Crystal; Symmetry; Method; Result
SrLaZnNbO6; P1; ML-r2SCAN; clamped-ion dielectric permittivity ε(∞) 4.73
GaAl₃P₄; P2₁/c; ML-r2SCAN; ion-clamped dielectric constant (r²SCAN) 7.88
SrGaAsO; P6₃mc; ML-r2SCAN; clamped-ion dielectric permittivity ε(∞) 6.91
Pb₃TiO₆; Cmc2₁; ML-PBE0; clamped-ion dielectric permittivity ε(∞) 5.27
Mg₃Cd(O₂)₄; R3̄; ML-r2SCAN; ion-clamped dielectric constant (r²SCAN) 3.21
BaZrSeS₂; P4/mbm; ML-r2SCAN; ion-clamped dielectric constant (r²SCAN) 9.0
Cs₈CdNiO₆; Ibam; ML-r2SCAN; ion-clamped dielectric constant (r²SCAN) 3.86
MnFe₂S₃O₉; P1̄; ML-r2SCAN; clamped-ion dielectric permittivity ε(∞) 3.51